TbCuB₅O₁₀ (Ibam, no. 72) by ML-r2SCAN meta-GGA -> isotope-pure κph at T = 300 K, averaged over directions (BTE, r2SCAN) 5.3 W m-1 K-1
CrPaZrO₆ (chromium protactinium zirconium oxide) (P3̄1c, no. 163), at T = 300 K by ML-r2SCAN+U -> phonon thermal conductivity of the isotopically pure crystal 7.9 W m-1 K-1
Ba₃Mn₂HgSe₅ (barium manganese mercury selenide) (P4₂/mcm, no. 132), at T = 300 K by ML-r2SCAN+rVV10 -> phonon thermal conductivity of the isotopically pure crystal 1.08 W m-1 K-1
CaLaPS (R3m), at 300 K by ML-r2SCAN+rVV10 -> phonon thermal conductivity of the isotopically pure crystal 7.2 W m-1 K-1
Ba₃Sr₉FeH₆N₇ (C2, no. 5), at T = 300 K by ML-r2SCAN meta-GGA -> phonon thermal conductivity of the isotopically pure crystal 1.71 W m-1 K-1
Li₄Sn₃Se₈ (lithium tin selenide) (C2/m, no. 12), at T = 300 K by ML-r2SCAN+rVV10 -> phonon thermal conductivity of the isotopically pure crystal 1.44 W m-1 K-1
LaGdTiZn₂Cu₃O₁₀ (Pc, no. 7), at T = 300 K by ML-r2SCAN+U -> phonon thermal conductivity of the isotopically pure crystal 2.77 W m-1 K-1
PrLuO₃ perovskite by ML-r2SCAN meta-GGA -> isotope-pure κph at T = 300 K, averaged over directions (BTE, r2SCAN) 2.60 W m-1 K-1
CaGa₉HfO₁₅(BO₃) (P6₃/m, no. 176) by ML-r2SCAN meta-GGA -> isotope-pure κph at T = 300 K, averaged over directions (BTE, r2SCAN) 3.09 W m-1 K-1
La2AlCoO6 (C2/m), at 300 K by ML-r2SCAN+U -> phonon thermal conductivity of the isotopically pure crystal 6.1 W m-1 K-1
LiLuTe₂ (lithium lutetium telluride) (P3m1, no. 156), at T = 300 K by ML-r2SCAN+rVV10 -> phonon thermal conductivity of the isotopically pure crystal 5.1 W m-1 K-1
BaLaCuS₃ (barium lanthanum copper sulfide) (Pnma, no. 62), at T = 300 K by ML-r2SCAN+rVV10 -> phonon thermal conductivity of the isotopically pure crystal 2.09 W m-1 K-1
K₂SrC₄Os₂ (P2₁/c, no. 14), temperature: 300 by ML-r2SCAN meta-GGA -> isotope-pure κph at T = 300 K, averaged over directions (BTE, r2SCAN) 3.17 W m-1 K-1
Ca₂Mg₂₆Mn₆O₃₃ (calcium magnesium manganese oxide) (Cmcm, no. 63), at T = 300 K by ML-r2SCAN meta-GGA -> phonon thermal conductivity of the isotopically pure crystal 11.5 W m-1 K-1
Rb₃NaTh₂O₆ (rubidium sodium thorium oxide) (C2/c, no. 15), at T = 300 K by ML-r2SCAN meta-GGA -> phonon thermal conductivity of the isotopically pure crystal 1.86 W m-1 K-1
LiZnGa₄Cu₃S₉ (F4̄3m, no. 216), at T = 300 K by ML-r2SCAN+rVV10 -> phonon thermal conductivity of the isotopically pure crystal 5.6 W m-1 K-1
HgCaO₂ (mercury calcium oxide) (R3̄m, no. 166), at T = 300 K by ML-r2SCAN meta-GGA -> phonon thermal conductivity of the isotopically pure crystal 16.7 W m-1 K-1
KLaO₂ (potassium lanthanum oxide) (R3̄m, no. 166), at T = 300 K by ML-r2SCAN meta-GGA -> phonon thermal conductivity of the isotopically pure crystal 4.7 W m-1 K-1
Y₂ZnO₄ (yttrium zinc oxide) (Fd3̄m, no. 227) by ML-r2SCAN meta-GGA -> isotope-pure κph at T = 300 K, averaged over directions (BTE, r2SCAN) 7.7 W m-1 K-1
LiTlZnSe₂ (lithium thallium zinc selenide) (P3m1, no. 156), at T = 300 K by ML-r2SCAN meta-GGA -> phonon thermal conductivity of the isotopically pure crystal 0.98 W m-1 K-1
Ba₆TeSe₂O₃ (P1, no. 1), at T = 300 K by ML-r2SCAN+rVV10 -> phonon thermal conductivity of the isotopically pure crystal 1.14 W m-1 K-1
Hf₂TiN₄ (hafnium titanium nitride) (R3̄m, no. 166), temperature: 300 by ML-r2SCAN meta-GGA -> isotope-pure κph at T = 300 K, averaged over directions (BTE, r2SCAN) 4.3 W m-1 K-1
MgHgTe₂ (magnesium mercury telluride) (I4̄2d, no. 122), temperature: 300 by ML-r2SCAN+rVV10 -> isotope-pure κph at T = 300 K, averaged over directions (BTE, r2SCAN) 0.74 W m-1 K-1
HfSnSe₃ (hafnium tin selenide) (Pnma, no. 62), at T = 300 K by ML-r2SCAN+rVV10 -> phonon thermal conductivity of the isotopically pure crystal 1.59 W m-1 K-1